orthorhombic Ga4HoPd (#63) / ML-r2SCAN / phonon-limited resistivity at 300 K 27 μΩ cm
hexagonal Al3IrNi2Zr3 (#189) / ML-PBEsol / phonon-limited resistivity at 300 K 59 μΩ cm
Li3Be2N6 (I41/amd) / ML-r2SCAN / phonon-limited resistivity at 300 K 41 μΩ cm
orthorhombic Ge3NiSr2 (#25) / ML-PBEsol / phonon-limited resistivity at 300 K 38 μΩ cm
rhombohedral C4Co3Cr3Os2 (#160) / ML-PBEsol / phonon-limited resistivity at 300 K 46 μΩ cm
tetragonal Pd5TiZn4 (#123) / ML-r2SCAN / phonon-limited resistivity at 300 K 12 μΩ cm
tetragonal AlAu4Co5 (#123) / ML-PBEsol / phonon-limited resistivity at 300 K 10 μΩ cm
tetragonal triiron aluminide (Fe3Al) (#123) / ML-r2SCAN / phonon-limited resistivity at 300 K 20 μΩ cm
Sc3NbMn8 (P4mm) / ML-r2SCAN / phonon-limited resistivity at 300 K 89 μΩ cm
Sc4Cd12N4O3 (Pnnm) / ML-PBEsol / phonon-limited resistivity at 300 K 19 μΩ cm
tetragonal Ni5SZn (#123) / ML-r2SCAN / phonon-limited resistivity at 300 K 27 μΩ cm
Mo8InC4 (C2/m) / ML-r2SCAN / phonon-limited resistivity at 300 K 79 μΩ cm